Surrogate-model predictions

* bromellite (BeO), Si-on-Be substitution complexed with a Mo-on-Be substitution: ML-estimated HSE (remark: shallow levels aren't counted) transition level below conduction band (-1/-2) 1.46 eV
* baddeleyite (ZrO₂), interstitial Na complexed with a C-on-Zr substitution: ML-predicted HSE binding energy (positive if they attract) (between neutral defects) 2.15 eV
* α-Al2O3 (R-3c), Be on Al's site next to Zr on Al's site: surrogate HSE binding energy (positive if they attract) (Be_Al(+1) + Zr_Al(+1) → Be_Al–Zr_Al(+2)) 0.06 eV
* wurtzite ZnO (P6₃mc, hexagonal), interstitial H complexed with a Ge-on-Zn substitution: ML-predicted HSE (remark: shallow levels aren't counted) transition level below conduction band (+3/+1) 0.88 eV